Values estimated by a neural network

[an ML model of a dielectric-dependent hybrid with spin–orbit coupling] Y0.5Bi0.5Sc0.75Lu0.25O3/SrSn0.5Hf0.5O3, pseudomorphic on KTaO3(001) (remark: this method failed a lab check): valence-band offset (Y0.5Bi0.5Sc0.75Lu0.25O3 minus SrHf0.5Sn0.5O3) = 1.63 eV
[an ML model of a dielectric-dependent hybrid with spin–orbit coupling] β-Al0.5In0.25Ga1.25O3/β-In0.25Al0.75GaO3, pseudomorphic on β-Al0.5Ga1.5O3(010) (remark: this method failed a lab check): valence-band offset (β-Al0.5In0.25Ga1.25O3 minus β-Al0.75In0.25GaO3) = 0.09 eV
[an ML model of a dielectric-dependent hybrid with spin–orbit coupling] Ca0.5Sr0.5HfO3/AgSbO3, pseudomorphic on GdScO3(001) (remark: this method failed a lab check): valence-band offset (Sr0.5Ca0.5HfO3 minus AgSbO3) = -0.98 eV
[an ML model of a dielectric-dependent hybrid with spin–orbit coupling] β-Al1.5In0.25Ga0.25O3/β-Al0.75In0.5Ga0.75O3, pseudomorphic on β-AlIn0.25Ga0.75O3(010) (remark: this method failed a lab check): valence-band offset (β-Al1.5In0.25Ga0.25O3 minus β-Al0.75In0.5Ga0.75O3) = -0.26 eV
[an ML model of a dielectric-dependent hybrid with spin–orbit coupling] Ag0.5K0.5NbO3/NaSbO3, pseudomorphic on PbHf0.25Ti0.75O3(001) (remark: this method failed a lab check): valence-band offset (K0.5Ag0.5NbO3 minus NaSbO3) = 1.01 eV
[an ML model of a dielectric-dependent hybrid with spin–orbit coupling] PbZr0.5Ti0.5O3/SrTiO3 on SrTiO3(001) (remark: this method failed a lab check): valence-band offset (PbZr0.5Ti0.5O3 minus SrTiO3) = 0.78 eV
[an ML model of a dielectric-dependent hybrid with spin–orbit coupling] CaHf0.5Zr0.5O3/SrGe0.5Sn0.5O3, pseudomorphic on KTaO3(001) (remark: this method failed a lab check): valence-band offset (CaZr0.5Hf0.5O3 minus SrSn0.5Ge0.5O3) = -0.07 eV
[an ML model of a dielectric-dependent hybrid with spin–orbit coupling] β-Ga1.25Al0.75O3/β-In2O3, pseudomorphic on β-Al2O3(−201) (remark: this method failed a lab check): valence-band offset (β-Al0.75Ga1.25O3 minus β-In2O3) = -0.83 eV
[an ML model of a dielectric-dependent hybrid with spin–orbit coupling] Pb0.5Sr0.5HfO3/NaSbO3, pseudomorphic on LSAT(001) (remark: this method failed a lab check): valence-band offset (Sr0.5Pb0.5HfO3 minus NaSbO3) = 1.88 eV
[an ML model of a dielectric-dependent hybrid with spin–orbit coupling] β-Ga0.5Al1.5O3/β-Al0.75In0.5Ga0.75O3, pseudomorphic on β-Ga2O3(−201) (remark: this method failed a lab check): valence-band offset (β-Al1.5Ga0.5O3 minus β-Al0.75In0.5Ga0.75O3) = -0.66 eV
[an ML model of a dielectric-dependent hybrid with spin–orbit coupling] CaZr0.25Hf0.75O3/La0.5Y0.5ScO3 on SrTiO3(001) (remark: this method failed a lab check): valence-band offset (CaZr0.25Hf0.75O3 minus La0.5Y0.5ScO3) = -0.52 eV
[an ML model of a dielectric-dependent hybrid with spin–orbit coupling] Ba0.5Pb0.5Hf0.75Ti0.25O3/NaTaO3 on LaScO3(001) (remark: this method failed a lab check): valence-band offset (Ba0.5Pb0.5Hf0.75Ti0.25O3 minus NaTaO3) = 0.56 eV
[an ML model of a dielectric-dependent hybrid with spin–orbit coupling] KNbO3/PbHfO3 on K0.5Ag0.5TaO3(001) (remark: this method failed a lab check): valence-band offset (KNbO3 minus PbHfO3) = -0.73 eV
[an ML model of a dielectric-dependent hybrid with spin–orbit coupling] LaLuO3/Ba0.5Sr0.5ZrO3 on BaGeO3(001) (remark: this method failed a lab check): valence-band offset (LaLuO3 minus Ba0.5Sr0.5ZrO3) = 0.92 eV
[an ML model of a dielectric-dependent hybrid with spin–orbit coupling] Sr0.5Ba0.5ZrO3/Ca0.5Sr0.5HfO3, pseudomorphic on KTaO3(001) (remark: this method failed a lab check): valence-band offset (Ba0.5Sr0.5ZrO3 minus Sr0.5Ca0.5HfO3) = 0.03 eV
[an ML model of a dielectric-dependent hybrid with spin–orbit coupling] BaSn0.75Hf0.25O3/KTaO3, pseudomorphic on BaSn0.5Ti0.5O3(001) (remark: this method failed a lab check): valence-band offset (BaHf0.25Sn0.75O3 minus KTaO3) = -0.41 eV